Values estimated by a neural network for known or invented materials (not simulated directly)

When TiPo₉O₂₀ in C2/m is calculated with ML-r2SCAN, the static dielectric constant is 71.